Estimates, from a fitted model

Table. ML-estimated atomic volume [Å³].
Li3VGa6O13 | 11.1
Ga$_{2}$SiGeS$_{6}$ | 22
CuPH$_{3}$C$_{5}$I$_{4}$ | 21
LaHoAsO | 21
Ce$_{5}$As$_{2}$S$_{9}$Cl$_{3}$ [Pbcm, #57] | 24
KCd$_{4}$H$_{2}$O$_{2}$ | 17.0
Lu3Al2 | 24
KV2AsO8 | 14.3
Sb$_{2}$B$_{3}$N$_{18}$ | 15.2
HgGa$_{2}$S$_{3}$Te | 25
Co$_{0.03}$Li$_{0.97}$Sn$_{2}$As$_{2}$ | 23
NaV$_{2}$Al$_{3}$O$_{10}$ [P1, #1] | 11.5
SiH$_{2}$PbIO | 21
Fe$_{0.9}$Si$_{0.1}$ [I$\bar{4}$3m, #217] | 11.7
LaNiFeN | 15.1
Ta2Ni2GeO9 | 10.9
LaFeGe$_{2}$O$_{7}$ | 12.7
InSc$_{2}$Se$_{4}$ | 25
Cs$_{2}$MnV$_{2}$O$_{6}$Br$_{2}$ | 22
RbCaP3O9 | 15.4
TbK$_{3}$Ge$_{2}$O$_{7}$ | 16.6
Ca$_{2}$Y$_{2}$Sr$_{5}$O$_{10}$ | 15.7
TiCdAs | 18.9
DyCs$_{2}$LiBr$_{6}$ | 34